ML estimates for known or invented materials (not first-principles results):

Within ML-r²SCAN+rVV10, Nb$_{2}$NiS$_{5}$ (Cmcm) is found to have an rms band velocity at the Fermi level of 2.0 ×10⁵ m/s.
Within ML-r2SCAN, Nb3Ge2Ru (Cmmm) is found to have an rms band velocity at the Fermi level of 3.8 ×10⁵ m/s.
Within ML-r²SCAN+rVV10, NiCoS$_{3}$ (Immm) is found to have an rms band velocity at the Fermi level of 3.4 ×10⁵ m/s.
Within ML-r2SCAN, PdCuZn (I4mm) is found to have an rms band velocity at the Fermi level of 10 ×10⁵ m/s.
Within ML-r2SCAN, Mg$_{2}$RhAu$_{4}$ (I4/mmm) is found to have an rms band velocity at the Fermi level of 6.9 ×10⁵ m/s.
Within ML-r2SCAN, Sc3AgZn4 (I4/mmm) is found to have an rms band velocity at the Fermi level of 4.0 ×10⁵ m/s.
Zn$_{3}$Fe$_{5}$Cu$_{5}$W (I4/mmm) was studied in ML-r2SCAN, where its rms band velocity at the Fermi level equals 3.8 ×10⁵ m/s.
Within ML-r2SCAN, ScRhAl (Imma) is found to have an rms band velocity at the Fermi level of 4.5 ×10⁵ m/s.
Within ML-r2SCAN, Mg$_{7}$Ti$_{11}$V$_{11}$Ni$_{7}$Ge$_{7}$ (F$\bar{4}$3m) is found to have an rms band velocity at the Fermi level of 1.3 ×10⁵ m/s.
Within ML-r2SCAN, Na$_{4}$PaPu$_{3}$S$_{8}$ (R$\bar{3}$m) is found to have an rms band velocity at the Fermi level of 0.68 ×10⁵ m/s.
Nb$_{4}$In$_{3}$Ga$_{3}$Pt$_{14}$ (P4$_{2}$/mmc) was studied in ML-r2SCAN, where its rms band velocity at the Fermi level equals 3.5 ×10⁵ m/s.
SrMg$_{2}$Pt$_{4}$Ge$_{4}$ (I$\bar{4}$2m) was studied in ML-r2SCAN, where its rms band velocity at the Fermi level equals 4.9 ×10⁵ m/s.
Within ML-r2SCAN, Sr$_{3}$Ge$_{4}$Pt$_{8}$Rh$_{2}$ (C2/m) is found to have an rms band velocity at the Fermi level of 3.3 ×10⁵ m/s.
InIr$_{3}$Te$_{5}$ (P2/m) was studied in ML-r2SCAN, where its rms band velocity at the Fermi level equals 3.6 ×10⁵ m/s.
MgMnGeRh (F-43m) was studied in ML-r2SCAN, where its rms band velocity at the Fermi level equals 6.2 ×10⁵ m/s.
Within ML-r2SCAN, Li15Ca9Al4Zn2 (Pmma) is found to have an rms band velocity at the Fermi level of 3.7 ×10⁵ m/s.
IrZnSn4 (C2/m) was studied in ML-r2SCAN, where its rms band velocity at the Fermi level equals 6.4 ×10⁵ m/s.
Within ML-r2SCAN, Sr$_{4}$Mg$_{8}$Zr$_{4}$InTe$_{3}$ (F$\bar{4}$3m) is found to have an rms band velocity at the Fermi level of 2.3 ×10⁵ m/s.
Hf$_{2}$Cu$_{3}$Zn$_{4}$ (Fmmm) was studied in ML-r2SCAN, where its rms band velocity at the Fermi level equals 4.6 ×10⁵ m/s.
Within ML-r2SCAN, Ni$_{2}$SiAg (Cmmm) is found to have an rms band velocity at the Fermi level of 5.9 ×10⁵ m/s.
V$_{2}$Co$_{9}$Zn (P4/mmm) was studied in ML-r2SCAN, where its rms band velocity at the Fermi level equals 2.5 ×10⁵ m/s.
Within ML-r2SCAN, U$_{4}$Os$_{7}$Si$_{6}$ (I4/mmm) is found to have an rms band velocity at the Fermi level of 1.7 ×10⁵ m/s.
Nb$_{3}$HfN (Pm$\bar{3}$m) was studied in ML-r2SCAN, where its rms band velocity at the Fermi level equals 5.1 ×10⁵ m/s.
ZrRuPd (Cmmm) was studied in ML-r2SCAN, where its rms band velocity at the Fermi level equals 4.7 ×10⁵ m/s.